Values estimated by a neural network for materials that may not exist (not simulated directly).

With ML-r2SCAN+rVV10, we obtain for the Ba3SiO5(112)/PbI2(0001) [4H polytype] interface a minimum interfacial distance of 2.91 Å. With ML-r2SCAN+U, we obtain for triclinic K3Co2F9 in P-1 (300 K) a median relaxation time τ of the heat carriers of 2.12 ps. Calculations on orthorhombic ZrSi4Ni2Ge2Pt8 in Pmm2 with ML-r²SCAN yield a R at λ = 550 nm of 51.0 %. Calculations on trigonal TlPd5 in P3m1 with ML-r²SCAN yield a binding energy per atom relative to free atoms (SOC included) of 3.80 eV atom⁻¹.